Estimated by a model fitted to DFT

## AlGaAs2(112) [zincblende (110)] with a Ba3SnO(110) overlayer
surrogate r²SCAN+rVV10 results
remark: this method failed a lab check: work of separation
interfacial work of separation: 0.96 J m-2

## ErAs(100) with a CuAl(10-1) overlayer
surrogate r²SCAN+rVV10 results
interfacial work of separation: 1.68 J m-2

## cubic CuI(110) with a ZrSi(001) overlayer
surrogate r²SCAN+rVV10 results
remark: this method failed a lab check: work of separation
interfacial work of separation: 1.32 J m-2

## I4/mmm TiGa3(112) on R-3m Bi4Se3(0001)
surrogate r²SCAN+rVV10 results
interfacial work of separation: 0.79 J m-2